Estimated by a model fitted to DFT

- monoclinic HfO2 (P21/c), P on Hf's site next to interstitial O: ML-predicted HSE06 hybrid DFT (remark: shallow levels aren't counted) ε(+/−) − Ev 2.05 eV
- h-boron nitride (P63/mmc), Sb-Sn pair (Sb(B)–Sn(B)): ML-predicted HSE06 hybrid DFT (remark: shallow levels aren't counted) ε(+/0) − Ev 3.36 eV
- monoclinic zirconium(IV) oxide, F-Co pair (F(O)–Co(i)): ML-estimated HSE06 hybrid DFT (remark: shallow levels aren't counted) ε(0/−) − Ev 5.11 eV
- periclase (magnesium monoxide), O monovacancy adjacent to a vanadium interstitial: estimated HSE06 hybrid DFT (remark: shallow levels aren't counted) ε(3+/2+) − Ev 2.57 eV